Estimates for ideal, clean interfaces

| formula | method | remark | work of separation [J/m²] |
|---|---|---|---|
| Cmcm ZrGe2(010) on Cmcm CaAg(010) | surrogate r²SCAN+rVV10 | - | 2 |
| Fm-3m Ni(100) on P42/mnm IrO2(110) | surrogate r²SCAN+rVV10 | - | 2.9 |
| YIr2(100) covered by LaS(100) | surrogate r²SCAN+rVV10 | - | 2.1 |
| NiSb(0001) covered by ThNi2(0001) | surrogate r²SCAN+rVV10 | - | 4.5 |
| Y2C3(110) covered by Ni3Sn4(001) | surrogate r²SCAN+rVV10 | - | 2.2 |
| Zr2N2S(0001) covered by LaRu2(111) | surrogate r²SCAN+rVV10 | this method failed a lab check: work of separation | 2 |
| HfPdSn(110) covered by TiSi2(010) (Cmcm) | surrogate r²SCAN+rVV10 | this method failed a lab check: work of separation | 2.8 |
| Pm-3m YbPd(111) on P4/mmm TiAl(001) | surrogate r²SCAN+rVV10 | - | 3.3 |
| Fm-3m Cu(111) on P4/mbm Nb3Si2(100) | surrogate r²SCAN+rVV10 | - | 3.3 |
| NaInS2(10-14) covered by tetragonal PbTiO3(100) | surrogate r²SCAN+rVV10 | - | 1.2 |
| Pm-3m YAg(110) on R-3m RbTbSe2(0001) | surrogate r²SCAN+rVV10 | this method failed a lab check: work of separation | 0.3 |
| C2/m TaSb2(001) on I41md TaP(103) | surrogate r²SCAN+rVV10 | - | 2.7 |
| Ga2Te5(121) covered by Cu3Sn(001) | surrogate r²SCAN+rVV10 | this method failed a lab check: work of separation | 0.9 |
| Sr2B2O5(001) covered by CsH(110) | surrogate r²SCAN+rVV10 | - | 0.5 |
| Fm-3m YH2(111) on P63/mmc V2GaC(0001) | surrogate r²SCAN+rVV10 | - | 2.6 |
| BaZrO3(100) covered by Tm(0001) | surrogate r²SCAN+rVV10 | this method failed a lab check: work of separation | 2.1 |